tetragonal OsAl2(110)/monoclinic HfZrO4(001) [ferroelectric hafnia (100)] heterointerface; ML-r²SCAN+rVV10 with HSE06 band edges; valence offset (film less substrate) 3.89 eV
monoclinic Cu2GeS3(010)/InSe(0001) (P-6m2) heterointerface; ML-r²SCAN+rVV10 with HSE06 band edges; valence offset (film less substrate) 0.02 eV
orthorhombic AlGaN2(100) [wurtzite (11-20)]/orthorhombic YScO3(001) heterointerface; ML-r²SCAN+rVV10 with HSE06 band edges; valence offset (film less substrate) 1.14 eV
cubic KMgF3(100)/cubic SnTe(100) heterointerface; ML-r²SCAN+rVV10 with HSE06 band edges; valence offset (film less substrate) -5.26 eV
Fm-3m SrTe(100) on F-43m BeS(110); ML-r²SCAN+rVV10 with HSE06 band edges; valence offset (film less substrate) 1.86 eV
orthorhombic InGaN2(100) [wurtzite (11-20)]/TiO2(100) (P4_2/mnm) heterointerface; ML-r²SCAN+rVV10 with HSE06 band edges; valence offset (film less substrate) 1.20 eV
P42/mnm SnO2(100) on I-42d AgInTe2(001); ML-r²SCAN+rVV10 with HSE06 band edges; valence offset (film less substrate) -2.96 eV
rhombohedral RbDyS2(10-11)/trigonal SnS2(0001) heterointerface; ML-r²SCAN+rVV10 with HSE06 band edges (remark: 4f levels left out); valence offset (film less substrate) 1.43 eV
rhombohedral RbTbS2(0001)/cubic InP(100) heterointerface, lattice match 4; ML-r²SCAN+rVV10 with HSE06 band edges (remark: 4f levels left out); valence offset (film less substrate) 0.50 eV
monoclinic HgCdO2(11-1)/orthorhombic BaPdS2(010) heterointerface; ML-r²SCAN+rVV10 with HSE06 band edges; valence offset (film less substrate) -1.05 eV
Fm-3m SrF2(110) on I-42d CuInS2(101); ML-r²SCAN+rVV10 with HSE06 band edges; valence offset (film less substrate) -4.31 eV
tetragonal ZnSnP2(100)/cubic PbS(100) heterointerface; ML-r²SCAN+rVV10 with HSE06 band edges; valence offset (film less substrate) -0.56 eV